# A fitted model's guesses for possibly hypothetical materials

[ML-r2SCAN] amorphous Te53La34Si13 oxide (remark: a learned potential made the glass): static dielectric constant ε0 = 16.8
[ML-r2SCAN] a-B18.3Si9.9Nb7O64.8 (remark: a learned potential made the glass): static dielectric constant ε0 = 5.68